Estimated by a model fitted to DFT

Calculations on I4/mcm CoSn2(100) on P21/c Pd7Se2(100) with surrogate r2SCAN+rVV10 yield a work of separation of 2.7 J/m2. Calculations on ScSi(010) grown on Ti₂GaN(101̄0) with surrogate r2SCAN+rVV10 yield a work of separation of 1.3 J/m2. With surrogate r2SCAN+rVV10, we obtain for CoSi₂(110) grown on LaOS(201) (remark: this method failed a lab check: work of separation) a work of separation of 1.3 J/m2. With surrogate r2SCAN+rVV10, we obtain for LaS(100) grown on monoclinic Ga₂O₃(100) (remark: this method failed a lab check: work of separation) a work of separation of 1 J/m2. Calculations on hexagonal GaN(101̄0) grown on Er₂O₂Se(0001) with surrogate r2SCAN+rVV10 yield a work of separation of 1.4 J/m2. Calculations on Pm-3m TiRu(100) on P63/mmc Ti2InN(0001) with surrogate r2SCAN+rVV10 yield a work of separation of 5.2 J/m2. Calculations on TaS₂(0001) grown on YB₆(110) with surrogate r2SCAN+rVV10 yield a work of separation of 1.7 J/m2. With surrogate r2SCAN+rVV10, we obtain for PtTe(0001) grown on Ti₂AlN(0001) a work of separation of 2.7 J/m2. Calculations on TlSbTe₂(0001) grown on cubic CuI(111)A with surrogate r2SCAN+rVV10 yield a work of separation of 0.3 J/m2. Calculations on TaB(010) grown on TbZn(100) with surrogate r2SCAN+rVV10 yield a work of separation of 4 J/m2. Calculations on LaPt₂(110) grown on RbSmSe₂(101̄4) with surrogate r2SCAN+rVV10 (remark: this method failed a lab check: work of separation) yield a work of separation of 1.1 J/m2. Calculations on Cu(110) grown on CaF₂(110) with surrogate r2SCAN+rVV10 (remark: this method failed a lab check: work of separation) yield a work of separation of 0.6 J/m2. Calculations on YbHg(110) grown on InNbO₄(110) with surrogate r2SCAN+rVV10 (remark: this method failed a lab check: work of separation) yield a work of separation of 2.7 J/m2. With surrogate r2SCAN+rVV10, we obtain for NiSi₂(110) grown on SrS(100) (remark: this method failed a lab check: work of separation) a work of separation of 0.5 J/m2. Calculations on TaAs(103) grown on Sc₂C(011̄1) with surrogate r2SCAN+rVV10 yield a work of separation of 2.2 J/m2. With surrogate r2SCAN+rVV10, we obtain for P21/m PbTi3O7(100) on F-43m ZnS(110) a work of separation of 0.8 J/m2. Calculations on Nb₃S₄(101̄0) grown on SrF₂(111) with surrogate r2SCAN+rVV10 (remark: this method failed a lab check: work of separation) yield a work of separation of 0.8 J/m2. Calculations on R-3m RbErO2(10-14) on Fm-3m K2SiF6(110) with surrogate r2SCAN+rVV10 yield a work of separation of 0.4 J/m2. Calculations on PtSn(101̄1) grown on Pt(100) with surrogate r2SCAN+rVV10 yield a work of separation of 3.5 J/m2. Calculations on WB(001) grown on PaIr₃(100) with surrogate r2SCAN+rVV10 yield a work of separation of 5 J/m2. Calculations on InAs(100) grown on InGaAs₂(100) [zincblende (110)] with surrogate r2SCAN+rVV10 yield a work of separation of 1.2 J/m2. Calculations on hexagonal GaN(101̄0) grown on LaCuOSe(101) with surrogate r2SCAN+rVV10 yield a work of separation of 1.1 J/m2. Calculations on HfC(100) grown on Si₂CN₄(100) with surrogate r2SCAN+rVV10 (remark: this method failed a lab check: work of separation) yield a work of separation of 2.2 J/m2. With surrogate r2SCAN+rVV10, we obtain for P213 FeSi(100) on P3121 Te(10-10) a work of separation of 1.8 J/m2.